{"formula": "AuGa2 on F-terminated diamond(001)", "xc": "ML-r²SCAN", "interface energy [J m-2]": -3.3}
{"formula": "ScV5W10Au4N13", "sg": "Cmmm", "xc": "ML-r²SCAN", "formation energy [eV per atom]": -0.7}
{"formula": "B15Ba23Fe46Mo16 glass", "xc": "ML-r²SCAN", "remark": "a learned potential made the glass", "mass density [g/cc]": 6.0}
{"formula": "Sc2ZnTiO6", "sg": "R3", "xc": "ML-HSE", "remark": "without LO-TO splitting", "maximum zone-center phonon frequency (no LO-TO splitting) [cm-1]": 707}
{"formula": "Al0.8Sr0.2O1.4 glass", "xc": "ML-r²SCAN+rVV10", "remark": "a learned potential made the glass", "Young modulus [GPa]": 109}
{"formula": "ZnGeTe2", "sg": "P3m1", "xc": "an ML model of an optimally tuned hybrid with spin-orbit coupling", "estimated energy gap [eV]": 1.3}
{"formula": "LuAuGe", "sg": "Cmcm", "case": "(111) surface", "xc": "ML-r²SCAN", "vacuum work function [eV]": 4.0}
{"formula": "AlO", "sg": "P6_3mc", "xc": "ML-HSE06+D3", "formation energy [eV per atom]": -2.5}
{"formula": "interface between ErS and Ga2AsP(110)", "xc": "ML-r²SCAN with HSE06 band edges", "remark": "this method failed a lab check; 4f levels left out", "Schottky barrier Φn [eV]": 1.2}
{"formula": "GeAlO3", "sg": "P2_1/c", "xc": "ML-HSE", "remark": "without LO-TO splitting", "maximum zone-center phonon frequency (no LO-TO splitting) [cm-1]": 908}
{"formula": "B30Fe57Mo3Zr10 glass", "xc": "ML-r²SCAN", "remark": "a learned potential made the glass", "formation energy per atom [eV per atom]": -0.1}
{"formula": "Ni7LaAs8", "sg": "P-1", "case": "(01-1) surface", "xc": "ML-r²SCAN", "E_ads(H) from r2SCAN [eV]": -0.1}
{"formula": "La0.5Bi0.5Al0.25Sc0.75O3/Pb0.5Ba0.5HfO3 interface on SrZr0.25Sn0.75O3(001)", "xc": "an ML model of a dielectric-dependent hybrid+SOC", "remark": "this method failed a lab check", "conduction band lineup (Ba0.5Pb0.5HfO3 measured from La0.5Bi0.5Al0.25Sc0.75O3) [eV]": 0.2}
{"formula": "AgSb0.25Ta0.75O3/LaSc0.25Ga0.75O3 interface on BiAl0.75Lu0.25O3(001)", "xc": "an ML model of a dielectric-dependent hybrid+SOC", "remark": "this method failed a lab check", "conduction band lineup (LaGa0.75Sc0.25O3 measured from AgTa0.75Sb0.25O3) [eV]": 2.5}
{"formula": "VRe4Ge4", "sg": "Fmmm", "xc": "ML-r²SCAN", "bulk resistivity at room temperature [uOhm cm]": 111}
{"formula": "Sc4Re2Rh3Be", "sg": "P4/mmm", "xc": "ML-r²SCAN", "estimated energy gap [eV]": 0.0}
{"formula": "BaHf2O5", "sg": "C2/m", "case": "Mn on Hf's site", "xc": "ML-r²SCAN with HSE06 band edges", "remark": "further charges may be stable", "ε(+/0) − Ev [eV]": 0.9}
{"formula": "amorphous HfSiO4 with a W3Mo metal gate", "xc": "ML-r²SCAN", "remark": "a learned potential made the glass; this method failed a lab check", "metal gate effective work function [eV]": 4.2}
{"formula": "GaBO3", "sg": "P6322", "xc": "ML-r²SCAN", "total (electronic + ionic) dielectric constant": 10}
{"formula": "P-4m2 InGaSb2(001) [zincblende (100)] on Pm-3m BaZrO3(100), fit 2", "xc": "ML-r²SCAN+rVV10 with HSE06 band edges", "valence band lineup (InGaSb2 measured from BaZrO3) [eV]": 3.4}
{"formula": "NaZnF3", "sg": "Imma", "xc": "ML-r²SCAN and HSE06", "total (electronic + ionic) dielectric constant": 9}
{"formula": "Be3Al2GaAs3Se3", "sg": "R3m", "case": "temperature: 300", "xc": "ML-r²SCAN", "average lattice thermal conductivity κL at room temperature without isotope scattering (Boltzmann transport equation, r2SCAN) [W m-1 K-1]": 41}
{"formula": "C12H15N7O2", "sg": "P2_1/m", "xc": "ML-HSE", "estimated energy gap [eV]": 4.0}
{"formula": "Nb3V8Mo", "sg": "P3m1", "case": "(20-21) surface", "xc": "ML-GGA-PBEsol", "surface energy per unit area [J m-2]": 3.0}